## CaPdO₂ [#63], temperature: 300 K
ML-DFT (r2SCAN) results
isotopically pure lattice thermal conductivity: 14.9 W/(m K)

## Lu₃CuSiSe₇ [#173]
ML-r²SCAN+rVV10 results
mean lattice thermal conductivity with one isotope of each element at 300 K by the Boltzmann equation in r2SCAN: 1.08 W/(m K)

## MoPt2Pb2O8 [P21], at 300 K
ML-r²SCAN+rVV10 results
isotopically pure lattice thermal conductivity: 1.80 W/(m K)

## CoCuIrPtO₆ [#11], temperature: 300 K
ML-r²SCAN+U results
isotopically pure lattice thermal conductivity: 12.2 W/(m K)

## Ba₄Sn₃O₁₀ [#61]
ML-DFT (r2SCAN) results
mean lattice thermal conductivity with one isotope of each element at 300 K by the Boltzmann equation in r2SCAN: 2.02 W/(m K)

## barium antimonate (BaSb₂O₆) [#162]
ML-DFT (r2SCAN) results
mean lattice thermal conductivity with one isotope of each element at 300 K by the Boltzmann equation in r2SCAN: 8.3 W/(m K)

## Rb₂LiScCl₆ [#166], temperature: 300 K
ML-r²SCAN+rVV10 results
isotopically pure lattice thermal conductivity: 0.63 W/(m K)

## Ba8H2As4O [I4/mmm], at 300 K
ML-DFT (r2SCAN) results
isotopically pure lattice thermal conductivity: 0.91 W/(m K)

## MnSbSe₂I [#12], temperature: 300 K
ML-r²SCAN+rVV10 results
isotopically pure lattice thermal conductivity: 1.16 W/(m K)

## CdSi₇P₂ [#119]
ML-DFT (r2SCAN) results
mean lattice thermal conductivity with one isotope of each element at 300 K by the Boltzmann equation in r2SCAN: 15.4 W/(m K)

## Rb2CeCoO4 [I-4], at 300 K
ML-r²SCAN+U results
isotopically pure lattice thermal conductivity: 1.84 W/(m K)

## europium disilicate (Eu₂Si₂O₇) [#12], temperature: 300 K
ML-DFT (r2SCAN) results
isotopically pure lattice thermal conductivity: 5.3 W/(m K)